Surrogate-model predictions (not calculations)

ML-r2SCAN run on ZnCa(CO3)2 in P321 (remark: without LO-TO splitting) finished: highest Γ-point phonon frequency = 1475 1/cm
ML-HSE06 run on SrNiP2O7 in P21/c (remark: without LO-TO splitting) finished: highest Γ-point phonon frequency = 1244 1/cm
ML-r2SCAN run on PbAl2O4 in Cmcm (remark: without LO-TO splitting) finished: highest Γ-point phonon frequency = 924 1/cm
ML-HSE06 run on titanium niobium selenide (TiNb2Se7) in Amm2 (remark: without LO-TO splitting) finished: highest Γ-point phonon frequency = 342 1/cm
ML-r2SCAN+U run on lithium manganese fluoride (Li5MnF8) in Cmmm (remark: without LO-TO splitting) finished: highest Γ-point phonon frequency = 606 1/cm
ML-PBE0 run on strontium lutetium tantalum oxide (Sr2LuTaO6) in R-3m (remark: without LO-TO splitting) finished: highest Γ-point phonon frequency = 870 1/cm
ML-r2SCAN run on calcium copper oxide (Ca3Cu2O5) in Immm (remark: without LO-TO splitting) finished: highest Γ-point phonon frequency = 615 1/cm
ML-r2SCAN run on MoIrP8 in P-31c (remark: without LO-TO splitting) finished: highest Γ-point phonon frequency = 482 1/cm